At the ML-r²SCAN+rVV10 level, trigonal Rb2AgIrCl6 (space group P-3m1) shows a distance to the next valence band of its spin of 0.006 eV.
At the ML-DFT-r2SCAN level, monoclinic Ag3Ce2YSe6 (space group C2/m) shows a distance to the next valence band of its spin of 0.228 eV.
At the ML-r²SCAN+U level, tetragonal RhTiMoO6 (space group P42nm) shows a distance to the next valence band of its spin of 0.005 eV.
According to ML-r²SCAN+rVV10, monoclinic TlCuPBr6 (space group C2) has a distance to the next valence band of its spin of 0.133 eV.
At the ML-r²SCAN+U level, Ca4Cd3FeSi8O24 (space group P1) shows a distance to the next valence band of its spin of 1.769 eV.
According to ML-DFT-r2SCAN, monoclinic Ag3NpPu2S6 (space group C2/m) has a distance to the next valence band of its spin of 0.048 eV.
According to ML-r²SCAN+rVV10, Mn2Tl6Cu3Sn7Br30 (space group P-1) has a distance to the next valence band of its spin of 0.051 eV.
At the ML-r²SCAN+U level, BiTmCr2O6 (space group R3) shows a distance to the next valence band of its spin of 0.075 eV.